HfO₂ with a crystalline Ti₃MoN₄ overlayer; ML-r²SCAN (remark: a learned potential made the glass); work of adhesion Wad for rigid separation: 1.86 J/m2
Na2SrP4O12 (space group I-4); ML-r²SCAN; estimated electronic band gap: 6.56 eV